{"formula": "TaNb₁₂CuSn₃As₃", "sg": "P6₃/mmc", "xc": "ML-r²SCAN", "imaginary part of the interband dielectric function at 1.5 eV": 31.9}
{"formula": "Pr₃InOs₆Pt₅", "sg": "Immm", "xc": "ML-r²SCAN", "imaginary part of the interband dielectric function at 1.5 eV": 35.5}